Machine-learning estimates (not calculations):

compound; symmetry; theory; bulk modulus [GPa]
Ba2SrMgSi2O8; P-3m1; ML-DFT-r2SCAN; 109
Ta3Ti2Mn5Sb8Te12; P-3m1; ML-r2SCAN+rVV10; 60
Fe₁₅Cu₅Al₉; Cmmm; ML-DFT-r2SCAN; 149
Fr2RuNCl5; Pnma; ML-DFT-r2SCAN; 12.2